Predictions of a model fitted to DFT for possibly hypothetical materials (not simulated directly).

Task: estimate the ML-HSE06 + SOC result for the interface of In$_{0.4375}$Al$_{0.5625}$As$_{0.875}$P$_{0.125}$ with InAs$_{1-x}$P$_x$ (x = 0.875), pseudomorphic on InP(001) (remark: this method failed a lab check).
Answer: conduction band lineup (InAs$_{0.125}$P$_{0.875}$ measured from In$_{0.4375}$Al$_{0.5625}$As$_{0.875}$P$_{0.125}$) -0.42 eV